Machine-learning estimates, not calculations

zinc-blende SiGe (F-43m), vacancy of Si next to interstitial Cr, an ordered alloy / ML-HSE06 / binding energy of the complex for Va(Si)^{-} + Cr(i)^{0} ⇌ (Va(Si)–Cr(i))^{-} (positive = bound): 2.29 eV
rutile SnO2 (P4_2/mnm, #136), Ca substitutional on Sn paired with an Al substitutional on Sn / surrogate HSE06 / binding energy of the complex for Al(Sn)^{-} + Ca(Sn)^{2-} ⇌ (Al(Sn)–Ca(Sn))^{3-} (positive = bound): -0.71 eV
hexagonal La2O3 (P-3m1), Re on La's site next to a vacancy of La / ML-predicted HSE06 / binding energy of the complex for Re(La)^{4+} + Va(La)^{3-} ⇌ (Re(La)–Va(La))^{+} (positive = bound): 2.11 eV
4H-SiC (P6_3mc, #186), Mg–vacancy pair moving on the C sublattice, doubly positive / ML-predicted r²SCAN / migration barrier: 4.69 eV